These calculated values have been blurred a little, so none is exact.

For magnesium fluoride (110) (P4<sub>2</sub>/mnm) on a silicon carbide (110) (F-43m) substrate, the approximate r²SCAN+rVV10 with HSE06 band edges conduction offset (film less substrate) is 2.2 eV.
Note on Fm-3m CsH(100) on P63mc BeO(10-10): conduction offset (film less substrate) with approximate r²SCAN+rVV10 with HSE06 band edges is -4.1 eV.
Turning to SrZn<sub>2</sub>As<sub>2</sub>(0001) (P-3m1) on a scandium tantalate (010) (P2/c) substrate, the approximate r²SCAN+rVV10 with HSE06 band edges conduction offset (film less substrate) amounts to -0.6 eV.
In the approximate r²SCAN+rVV10 with HSE06 band edges description of Fm-3m BaS(100) on F-43m YNiBi(100), the conduction offset (film less substrate) is -0.25 eV.
Turning to tellurium dioxide (110) (P4<sub>1</sub>2<sub>1</sub>2) on a zirconium diselenide (0001) (P-3m1) substrate, the approximate r²SCAN+rVV10 with HSE06 band edges conduction offset (film less substrate) amounts to 2.8 eV.
We consider C2221 Y3TaO7(110) on P21/c La2SiO5(10-1), for which the approximate r²SCAN+rVV10 with HSE06 band edges conduction offset (film less substrate) is -0.81 eV.
Within the approximate r²SCAN+rVV10 with HSE06 band edges approximation, the conduction offset (film less substrate) for gallium fluoride (10-14) (R-3c) on a barium titanate (010) (Amm2) substrate takes the value about 0.44 eV.
Note on BaAu<sub>2</sub>P<sub>4</sub>(001) (Fddd) on a zirconia(100) (P4<sub>2</sub>/nmc) substrate: conduction offset (film less substrate) with approximate r²SCAN+rVV10 with HSE06 band edges is -1.9 eV.
Within the approximate r²SCAN+rVV10 with HSE06 band edges approximation, the conduction offset (film less substrate) for zinc selenide (110) (F-43m) on a bismuth ferrite (11-20) (R3c) substrate takes the value about -0.3 eV.
Result for bismuth oxyselenide (101) (I4/mmm) on a titanium dioxide (110) (P4<sub>2</sub>/mnm) substrate, approximate r²SCAN+rVV10 with HSE06 band edges level, conduction offset (film less substrate): about -0.02 eV.
The approximate r²SCAN+rVV10 with HSE06 band edges data give the conduction offset (film less substrate) for molybdenum disulfide (0001) (P6<sub>3</sub>/mmc) on a silver aluminum sulfide (101) (I-42d) substrate as about -1.09 eV.
Note that the approximate r²SCAN+rVV10 with HSE06 band edges conduction offset (film less substrate) for P42/nmc HfO2(001) on P-4m2 Si3Ge(110) [diamond structure (100)] is 0.6 eV.
If you need the conduction offset (film less substrate) for Ge<sub>2</sub>As<sub>2</sub>Te<sub>5</sub>(0001) (P-3m1) on an yttrium pyrogermanate (100) (P4<sub>3</sub>2<sub>1</sub>2) substrate, approximate r²SCAN+rVV10 with HSE06 band edges gives about -1.37 eV.
System: magnesium germanium phosphide (001) (I-42d) on a hafnium oxide (001) (P4<sub>2</sub>/nmc) substrate; functional: approximate r²SCAN+rVV10 with HSE06 band edges; conduction offset (film less substrate): -1.1 eV.
